Estimated by a model fitted to DFT

Compound, Theory, Remark, Work of separation [J m-2]
In4Se3 (010)/LaOCl (001), ML-r2SCAN+rVV10, -, 0.3
TiAl (110)/PtGe (001), ML-r2SCAN+rVV10, -, 3
SmRh (111)/PbF2 (111), ML-r2SCAN+rVV10, this method failed a lab check: work of separation, 1.9
Fm-3m PrH2(110) on P212121 BaGeO3(001), ML-r2SCAN+rVV10, this method failed a lab check: work of separation, 0.9
R-3m CaUO4(01-12) on R-3m Sb2Te3(0001), ML-r2SCAN+rVV10, -, 0.2
FePd (001)/Mg (10-10), ML-r2SCAN+rVV10, -, 2.8
ScAs (100)/TlInS2 (0001), ML-r2SCAN+rVV10, this method failed a lab check: work of separation, 0.4
Ru5Si3 (010)/NiAl (111), ML-r2SCAN+rVV10, -, 3.9
Fm-3m Fe3Si(100) on I41/amd MoB(001), ML-r2SCAN+rVV10, -, 5.1
Ag3Sn (001)/Cd (10-11), ML-r2SCAN+rVV10, -, 1.4
V2O5 (001)/Sr2NI (0001), ML-r2SCAN+rVV10, -, 0.2
AlB2 (0001)/NiAs (10-11), ML-r2SCAN+rVV10, -, 2.7
Ti5Se4 (100)/NdAlO3 (0001), ML-r2SCAN+rVV10, this method failed a lab check: work of separation, 1.2
V3Ge (110)/Ti2InN (0001), ML-r2SCAN+rVV10, -, 4.2
Ca(001) on CoSi(110) (FeSi structure), ML-r2SCAN+rVV10, "this method has passed no lab check, and failed one on pairs that react", 2.3
BaNb7O9 (001)/SrTl (110), ML-r2SCAN+rVV10, -, 1.4
IrO2 (101)/MgAg (111), ML-r2SCAN+rVV10, -, 3.2
YSe (100)/tetragonal PbTiO3 (100), ML-r2SCAN+rVV10, this method failed a lab check: work of separation, 2.5
ZnO (10−10) (wurtzite structure) covered by Cu (111), ML-r2SCAN+rVV10, this method failed a lab check: a work of adhesion's change between two substrates, 1.6
TiSe (10-10)/Ni5Ge3 (110), ML-r2SCAN+rVV10, -, 1.7
SrHg (100)/RuP2 (101), ML-r2SCAN+rVV10, this method failed a lab check: work of separation, 2.2
P6222 NbSi2(0001) on P4/nmm LaOF(101), ML-r2SCAN+rVV10, this method failed a lab check: work of separation, 1.3
Mg (0001)/CaMg2N2 (0001), ML-r2SCAN+rVV10, this method failed a lab check: work of separation, 0.8
SiC (11−20) (4H structure) covered by W (110), ML-r2SCAN+rVV10, this method failed its lab check, 4.3